Estimates for ideal, clean interfaces

At the ML-predicted r2SCAN+rVV10 level, a rhombohedral Bi2Se3 (0001)/trigonal CaZn2As2 (0001) junction shows an interface separation energy of 0.53 J m⁻². At the ML-predicted r2SCAN+rVV10 level, a hexagonal ZrNi3 (10-10)/hexagonal Ho (0001) junction shows an interface separation energy of 3.82 J m⁻². According to ML-predicted r2SCAN+rVV10, Fm-3m Th(100) on R-3m Y2C(10-14) has an interface separation energy of 2.03 J m⁻². At the ML-predicted r2SCAN+rVV10 level, R-3m PdCoO2(0001) on Aea2 Si2CN4(100) (remark: this method failed a lab check: work of separation) shows an interface separation energy of 2.65 J m⁻². According to ML-predicted r2SCAN+rVV10, a hexagonal Ru (10-10)/orthorhombic SrZnO2 (001) junction (remark: this method failed a lab check: work of separation) has an interface separation energy of 2.03 J m⁻². According to ML-predicted r2SCAN+rVV10, a cubic FeCo (110)/cubic KMgF3 (100) junction (remark: this method failed a lab check: work of separation) has an interface separation energy of 0.64 J m⁻². According to ML-predicted r2SCAN+rVV10, a rhombohedral Ni3S2 (21-31)/tetragonal CdAs2 (110) junction (remark: this method failed a lab check: work of separation) has an interface separation energy of 0.77 J m⁻². According to ML-predicted r2SCAN+rVV10, a cubic CdF2 (111)/cubic K2O (111) junction has an interface separation energy of 0.53 J m⁻².